ML-r²SCAN predicts that melt-quenched amorphous Zr0.53Ca0.47 (remark: a learned potential made the glass) has a density ρ of 3.43 g/cc.

ML-r2SCAN+rVV10 with HSE06 band edges predicts that a nickel-on-indium substitution (Ni_In) in InCl3 (indium(III) chloride) [R-3] (remark: further charges may be stable) has a (0/−1) charge transition level above the VBM of 1.93 eV.

an ML model of a dielectric-dependent hybrid with spin–orbit coupling gives PbHfO3/La0.5Bi0.5Sc0.5In0.5O3 on a (001) BaZrO3 substrate (remark: this method failed a lab check) a valence band offset of the first layer with respect to the second layer of 0.20 eV.

ML-HSE06 with spin–orbit coupling gives Ge0.46875Si0.53125/Ge0.25Si0.75 on a (001) GaAs0.0625P0.9375 substrate (remark: this method failed a lab check) a conduction band offset of the second layer with respect to the first layer of -0.13 eV.

ML-r²SCAN predicts that Hg4Ag2Al2S7O [C2/m] has an average lattice thermal conductivity κL at 300 K without isotope scattering (Boltzmann transport equation, r2SCAN) of 0.44 W/(m K).

ML-r²SCAN predicts that gallium in copper at 400 K has a Gibbs energy of GB segregation of -0.23 eV.

ML-r²SCAN predicts that As2O5 (diarsenic pentoxide) [Cm] (T/K = 300) has an isotopically pure lattice thermal conductivity of 5.4 W/(m K).

ML-RPBE gives the (010) surface of LaMg3Ru [P21/m] an OH adsorption energy (RPBE) of -1.67 eV.

ML-HSE06 with spin–orbit coupling predicts that Ge0.5625Si0.4375/AlP0.5625As0.4375 on a (110) GaAs substrate (remark: this method failed a lab check) has a conduction band offset of the second layer with respect to the first layer of -0.05 eV.

ML-r2SCAN+rVV10 with HSE06 band edges gives the NiAl (110)–rutile-type GeO2 (100) interface an n-type barrier height of 0.01 eV.

ML-r2SCAN+rVV10 predicts that GeBN2Cl [P3] has a shear modulus μ of 33.1 GPa.

ML-r2SCAN with HSE06 band edges gives AuGa on AlGaN2(000-1) (remark: this method failed a lab check) an n-type barrier height of 2.07 eV.

ML-r2SCAN+U+rVV10 gives Ni5I4O12Cl2 [P21/c] an electron effective mass m* of 7.0 m_e.

ML-r²SCAN predicts that the (0001) surface of Y2Ru3Al [P63/mmc] has a surface energy γ of 1.75 J/m2.

ML-r2SCAN+rVV10 gives monolayer GaTe on TiC(100) a work of separation without relaxation of 0.36 J/m2.

ML-r2SCAN+rVV10 predicts that hexagonal Ti (0001) on cubic AlP (110) (remark: this method failed a lab check) has a work of separation W_sep of 2.95 J/m2.

ML-r2SCAN+rVV10 predicts that a Tl3LiAs2Se2(001) slab [P-4m2] has a VBM depth below vacuum of 4.90 eV.

ML-r²SCAN predicts that an Au2CaSe2(110) slab [I41/amd] has a VBM depth below vacuum of 5.49 eV.

ML-r2SCAN with HSE06 band edges gives Pd5B2 on an AlGaN2 (10-10) substrate (remark: this method failed a lab check) an n-type barrier height of 1.85 eV.

ML-r2SCAN with HSE06 band edges gives VCoSi on a Si (110) substrate, with H segregation (remark: this method failed a lab check) an n-type barrier height of 0.49 eV.

ML-HSE06 gives a vacancy on the boron sublattice (V_B) in BAsS4 [I222] (remark: further charges may be stable) a (+1/0) charge transition level above the VBM of 0.78 eV.

an ML model of a learned potential gives glassy Si0.15Sb0.16Te0.26S0.43 a density ρ of 3.70 g/cc.

ML-GW (G0W0 from r2SCAN) gives SmNdB2O6 [Pc] (remark: 4f levels left out) an estimated band gap of 7.74 eV.

ML-r²SCAN predicts that PtMgSi [Pnma] has an average linear thermal expansivity at T = 300 K of 12.4 ppm/°C.

ML-r²SCAN predicts that Sc3RuC4 on a β-Ga2O3 (001) substrate has an areal energy density of the interface of -2.63 J/m2.

ML-r2SCAN+rVV10 with HSE06 band edges gives Zr(0001) on YAlO3(001) (orthorhombic perovskite structure) an n-type barrier height of 2.61 eV.

ML-HSE06 predicts that the (11-20) surface of Sr2V3CuO10 [R3] (from the bulk band edges) has a VBM depth below vacuum of 6.45 eV.

ML-r2SCAN+rVV10 gives the Zn (0001)–SrO (001) interface (remark: this method failed a lab check) a work of separation W_sep of 0.81 J/m2.

ML-r2SCAN, quasi-harmonic to first order gives Cr4W [R-3m] an αV/3 at 300 K (r2SCAN) of 7.9 ppm/°C.

ML-r2SCAN+rVV10 predicts that glassy Ge0.62Te0.14Se0.24 (remark: a learned potential made the glass) has a density ρ of 5.11 g/cc.

ML-HSE06 with spin–orbit coupling predicts that GaSb0.75As0.25/AlP0.875As0.125 on a (001) AlAs substrate (remark: this method failed a lab check) has a conduction band offset of the second layer with respect to the first layer of -0.45 eV.

ML-r2SCAN with HSE06's shift predicts that amorphous Sn64Al29Ga7 oxide (remark: a learned potential made the glass; this method failed a lab check) has an estimated optical gap E_opt from Tauc extrapolation of 2.73 eV.